Properties predicted by machine learning for known or invented materials (not first-principles results):

Within ML-r2SCAN with HSE06 band edges, the dysprosium self-interstitial (Dy_{i}) in rhombohedral DyRbTe2 (R-3m, no. 166) (in the growth that favours it most) (remark: further charges may be stable) is found to have a formation energy for EF in the middle of the band gap of 1.56 eV.